# Machine-learning estimates for materials that may not exist

Within ML-DFT-r2SCAN, CoCu2Ga7 in P4/mnc is found to have a plasma frequency of 3.97 eV.
Yb5Re2C7 in Cmmm was studied in ML-DFT-r2SCAN, where its plasma frequency equals 1.25 eV.
Within ML-DFT-r2SCAN, Pd14CuAg in Amm2 is found to have a plasma frequency of 4.63 eV.
Within ML-DFT-r2SCAN, Ag4AuGe3 in I4/mmm is found to have a plasma frequency of 6.76 eV.
Within ML-DFT-r2SCAN, Hf5ZnGa2 in I4/mcm is found to have a plasma frequency of 2.54 eV.
Within ML-DFT-r2SCAN, Mg2CoGa2 in I4/mmm is found to have a plasma frequency of 4.63 eV.
Within ML-DFT-r2SCAN, Y3Sc3Nb2Ag2Ru3Pt15 in P4mm is found to have a plasma frequency of 3.53 eV.
Within ML-DFT-r2SCAN, CaNb14Al2MoPd3 in Pm is found to have a plasma frequency of 2.69 eV.